# Approximate values from a learned model for possibly hypothetical materials (not calculations)

crystal; space group; system; theory; remark; result
amorphous AlMgZnON (28.1 at.% Al, 9.2 at.% Mg, 6.6 at.% Zn, 52.1 at.% O and 3.9 at.% N); -; -; ML-r2SCAN+rVV10; a learned potential made the glass; formation energy -2.82 eV atom⁻¹
KLa3O5P4Ru4Sc2; #123; (001) surface plane; ML-r²SCAN; -; vacuum work function 1.50 eV
amorphous Si82Sc18 oxynitride with 23% N; -; -; ML-HSE06; a learned potential made the glass; predicted band gap including tail states 4.49 eV
Si5As5P24; P1; -; ML-r2SCAN+rVV10; -; predicted band gap 0.00 eV
CdLi4S4Zn; #111; sulfur vacancy (VS); ML-r2SCAN with HSE06 band edges; further charges may be stable; E(0/+) - E_VBM 1.69 eV
AuI homobilayer; -; -; ML-r2SCAN+rVV10; this method failed a lab check; work of adhesion 0.262 J/m^2
GeS2SiY4; #119; -; ML-r2SCAN+rVV10; -; plasma frequency ω_p 1.97 eV
O6S9Ti10; #31; -; ML-HSE06; -; predicted band gap 0.12 eV
BrO3RaV; #62; for T = 300 K; ML-r²SCAN; -; κ_lat without phonon-isotope scattering 1.79 W/(m K)
Nb(110) deposited on Ti-terminated TiB2(0001); -; -; ML-r2SCAN+rVV10; this method failed a lab check; interfacial work of separation 4.80 J/m^2
O4PdSe; #15; oxygen-site chlorine (ClO); ML-DD-RSH-CAM; further charges may be stable; E(-/0) - E_VBM 2.65 eV
Ba3O9W2; #167; interstitial hydrogen atom (H_i), in the growth environment that most promotes this defect; ML-r2SCAN with HSE06 band edges; further charges may be stable; formation energy with the Fermi level at midgap 0.53 eV
CoFe3O6; #146; -; ML-HSE06; -; predicted band gap 3.03 eV
BSiZn; #41; -; ML-r2SCAN, quasi-harmonic to first order; -; r²SCAN orientation-averaged coefficient of linear thermal expansion at 300 K 10.1 10⁻⁶/K
InAs0.75Sb0.25/In0.25Al0.75As0.125Sb0.875 on In0.25Al0.75Sb(001); -; -; ML-HSE06+SOC; this method failed a lab check; CBM of In0.25Al0.75As0.125Sb0.875 relative to InAs0.75Sb0.25 1.37 eV
Cl6InKSn; #137; -; ML-HSE06; -; predicted band gap 3.64 eV